Machine-learning estimates, not calculations

Task: estimate the estimated r2SCAN+rVV10 result for the NiSi2(110) (Fm-3m)/Lu(0001) (P6_3/mmc) interface.
Answer: work of separation 3.52 J/m²

Task: estimate the estimated r2SCAN+rVV10 result for the CuI(110) (F-43m)/CuInTe2(110) (I-42d) interface.
Answer: work of separation 0.67 J/m²